Estimated by a model fitted to DFT

Formula	Theory	Remark	Work of separation [J/m²]
BaBr₂(001)/PbBr₂(001) stack	ML-predicted r²SCAN+rVV10	-	0.59
Cmcm YGe3(010) on I-42d ZnSiAs2(110)	ML-predicted r²SCAN+rVV10	this method failed a lab check: work of separation	1.71
F-43m ZnS(111)B on Fm-3m CaF2(111)	ML-predicted r²SCAN+rVV10	-	0.55
Mo(110)/HfTe₃(001) stack	ML-predicted r²SCAN+rVV10	-	1.91
Cu₂ZnGeS₄(001)/La₃TaO₇(100) stack	ML-predicted r²SCAN+rVV10	-	1.18
calcium hexaboride-type YB₆(111)–Rh(001) interface	ML-predicted r²SCAN+rVV10	this method has passed no lab check, and failed one on pairs that react	3.8
Ag₂F(101̄0)/TaMoN(001) stack	ML-predicted r²SCAN+rVV10	-	1.92
Fm-3m YP(100) on Fm-3m BaTe(100)	ML-predicted r²SCAN+rVV10	this method failed a lab check: work of separation	0.49
AgTcO₄(001)/CaO₂(001) stack	ML-predicted r²SCAN+rVV10	-	0.48
ilmenite-type MgTiO₃(101̄4)–Sc(0001) interface	ML-predicted r²SCAN+rVV10	this method failed a lab check: a work of adhesion's change between two substrates	2.17
ScB₂(112̄0)/TbHg(110) stack	ML-predicted r²SCAN+rVV10	-	3.07
Im-3m Nb(110) on Im-3m Li(111)	ML-predicted r²SCAN+rVV10	-	1.79
Ti(0001)/MnTiO₃(101̄4) stack	ML-predicted r²SCAN+rVV10	this method failed a lab check: work of separation	3.28
CuAl₂(211)/As₂Te₃(201) stack	ML-predicted r²SCAN+rVV10	this method failed a lab check: work of separation	1.03
LuMg(100)/Sr₃Sn₂O₇(100) stack	ML-predicted r²SCAN+rVV10	this method failed a lab check: work of separation	1.71
Mo₂GaC(0001)/Na(111) stack	ML-predicted r²SCAN+rVV10	-	1.44